# A fitted model's guesses (not first-principles results)

We ran ML-r²SCAN+rVV10 with HSE06 band edges on BaCl2(001) deposited on InAs(110) and found that its valence offset (film less substrate) is -2.93 eV.
When a-Si0.6Nb0.32B0.08O1.364N0.504 is calculated with ML-r²SCAN+rVV10 (remark: a learned potential made the glass), the formation energy is -2.31 eV/atom.
We ran ML-r²SCAN on a Pt5Ga3/ZnO(10-10) Schottky contact and found that its interface energy is 0.85 J/m².
When amorphous Zr76Ti24 oxide is calculated with ML-r²SCAN with HSE06's shift (remark: a learned potential made the glass; this method failed a lab check), the predicted Tauc gap is 4.40 eV.
We ran ML-r²SCAN+rVV10 on Ba6Th3Cu2IrPt2 (space group Amm2) and found that its bulk modulus is 26.3 GPa.
When an In0.4375Ga0.5625As0.1875P0.8125/In0.25Al0.75As0.8125P0.1875 heterostructure on a (001) GaAs substrate is calculated with ML-HSE06 + spin-orbit coupling (remark: this method failed a lab check), the hole barrier from the first layer into the second is 0.05 eV.
When a-Si0.89Y0.11O1.034N0.607 is calculated with ML-r²SCAN (remark: a learned potential made the glass), the static dielectric constant is 7.05.
We ran ML-r²SCAN on Sc6Zn6GaGe2 (space group P-3) and found that its shear modulus is 54 GPa.
When MgAg(110) on NaLuS2(10-14) is calculated with ML-r²SCAN+rVV10 with HSE06 band edges (remark: this method failed a lab check), the electron barrier is 0.71 eV.
When a β-In0.5Ga1.5O3/β-Ga2O3 heterostructure on a (010) β-Al0.75Ga1.25O3 substrate is calculated with an ML model of a dielectric-dependent hybrid + spin-orbit coupling (remark: this method failed a lab check), the hole barrier from the first layer into the second is 0.10 eV.
When Os3Mg on top of a-HfO2 is calculated with ML-r²SCAN (remark: a learned potential made the glass), the unrelaxed work of separation is 2.73 J/m².
We ran ML-r²SCAN+rVV10 on Ba2MoGaN (space group P21/m) and found that its predicted band gap is 0.00 eV.
When Ni8Ga8O19 (110) (space group Cm) is calculated with ML-r²SCAN, the surface energy is 1.33 J/m2.
When Pr2YScGe2Bi2O13 (space group C2) is calculated with ML-r²SCAN, the static dielectric constant is 26.3.
We ran ML-HSE06 on Ba3SrSb2S6 (space group P-3m1) and found that its predicted band gap is 0.47 eV.
We ran ML-r²SCAN+rVV10 on a-Al47Mg25Se28 (remark: a learned potential made the glass) and found that its Young's modulus is 62 GPa.
We ran ML-r²SCAN+rVV10 with HSE06 band edges on the HfSiS–1L-MoS2 interface (remark: this method failed a lab check) and found that its electron barrier is 0.66 eV.
When InGa3N4 (space group P-4m2) is calculated with ML-r²SCAN, the electron effective mass is 0.138 m_e.
We ran ML-r²SCAN+rVV10 on amorphous 47.2TiO2·40.4HfO2·12.4Ta2O5 (remark: a learned potential made the glass) and found that its formation energy is -3.38 eV/atom.
We ran ML-r²SCAN on the (100) surface of K3WOS3Cl (space group Pca21) and found that its surface energy is 0.20 J/m2.
We ran ML-r²SCAN+rVV10 with HSE06 band edges on Im-3m Li(110) on P21/c Ca3WO6(10-1) (remark: this method failed a lab check) and found that its electron barrier is 0.24 eV.
When Sb3Hf on top of a-Al2O3 is calculated with ML-r²SCAN (remark: a learned potential made the glass), the unrelaxed work of separation is 0.57 J/m².
When a ZrVSi/Si(110) Schottky contact, with H segregated at the interface is calculated with ML-r²SCAN, the interface energy is 0.69 J/m².
When a CaPb3/GaAs(100) Schottky contact is calculated with ML-r²SCAN, the interface energy is -0.01 J/m².
We ran an ML model of an optimally tuned hybrid with spin-orbit coupling on Li2InGaSe4 (space group I-4) and found that its predicted band gap is 3.44 eV.
We ran ML-HSE06 + spin-orbit coupling on an In0.75Ga0.25As0.4375P0.5625/Al0.625Ga0.375As0.4375Sb0.5625 heterostructure on a (001) InP substrate (remark: this method failed a lab check) and found that its electron barrier from the first layer into the second is 0.89 eV.
When Cu2PtTe6 (space group P-31m) is calculated with ML-r²SCAN+rVV10, the bulk modulus is 63 GPa.
When Mg2TeS (space group P3m1) is calculated with ML-r²SCAN+rVV10, the formation energy is -1.28 eV/atom.
We ran ML-r²SCAN on amorphous Ag27S49Te24 (remark: a learned potential made the glass) and found that its static dielectric constant is 23.4.
When GaAs3N6 (space group Pna21) is calculated with ML-r²SCAN+rVV10, the formation energy is 0.13 eV/atom.
We ran ML-r²SCAN on Cd4SeS3 (space group R3m) and found that its hole mass is 0.90 m_e.
When MgMn2Rh3 (102) (space group P4/mmm) is calculated with an ML model of the study of adsorption in HSE06 (starting from r²SCAN's structures), the adsorption energy of OH by HSE06 is -0.82 eV.